| Crystal | Space group | Case | Functional | Remark | Result |
|---|---|---|---|---|---|
| Sn3GeO5 | P21, monoclinic | In_Ge | an ML model of the study of a defect (r2SCAN, against HSE06's band edges) | further charges may be stable | defect formation enthalpy at mid-gap EF under the growth conditions most favourable to the defect 0.32 eV |
| wurtz-kesterite ZnAg2SiS4 | - | vanadium on the zinc site, growth conditions giving the lowest defect formation energy | ML-r2SCAN with HSE06 band edges | further charges may be stable | E_form (EF at midgap) 0.82 eV |
| Cd6ZnTe2Se5 | Pc, monoclinic | W_Cd | an ML model of the study of a defect (r2SCAN, against HSE06's band edges) | further charges may be stable | defect formation enthalpy at mid-gap EF under the growth conditions most favourable to the defect 2.73 eV |
| FeP4 | C2/c, monoclinic | Ag_i | an ML model of the study of a defect (r2SCAN, against HSE06's band edges) | further charges may be stable | defect formation enthalpy at mid-gap EF under the growth conditions most favourable to the defect 4.12 eV |
| Al7GaO12 | R-3, rhombohedral | F_i | an ML model of the study of a defect (r2SCAN, against HSE06's band edges) | further charges may be stable | defect formation enthalpy at mid-gap EF under the growth conditions most favourable to the defect 4.74 eV |
| ZrS2 | Pa-3 | As on S's site, in the growth that favours it most | ML-r2SCAN with HSE06 band edges | further charges may be stable | E_form (EF at midgap) 1.55 eV |
| GaAgTeS | Cc, monoclinic | Cu_Ga | an ML model of the study of a defect (r2SCAN+rVV10, against HSE06's band edges) | further charges may be stable | defect formation enthalpy at mid-gap EF under the growth conditions most favourable to the defect 0.77 eV |
| BeZn2S3 | Cc, monoclinic | F_S | an ML model of the study of a defect (r2SCAN+rVV10, against HSE06's band edges, with one trapped carrier's self-interaction removed) | further charges may be stable | defect formation enthalpy at mid-gap EF under the growth conditions most favourable to the defect 1.75 eV |